Values estimated by a neural network for known or invented materials (not first-principles results):

formula; space group; case; theory; remark; result
Ag2MgSiSe3S; Cm; Sr on Ag's site, in the growth that favours it most; ML-r2SCAN with HSE06 band edges; further charges may be stable; formation energy with Fermi level in mid gap 1.6 eV
LaTaO4; P2/c; N on O's site; an ML model of the study of a defect (r2SCAN, against HSE06's band edges); further charges may be stable; defect's formation energy in mid-gap, under the growth that favours it 1.3 eV